compound  space group  theory  result
YNbS4  P2/c  ML-HSE06  n_max − n_min 0.297
cubic Nb2Ti2CeNa3O12  Pn-3  ML-HSE06, of the electrons alone, at long wavelengths  index of refraction (n) 2.22
trigonal Ga6SiGe3Pd  P3  ML-r²SCAN  bulk modulus 75 GPa
monoclinic RhScSr3O6  C2/c  ML-r2SCAN+U shifted to the HSE06 gap  birefringence at 589 nm 0.130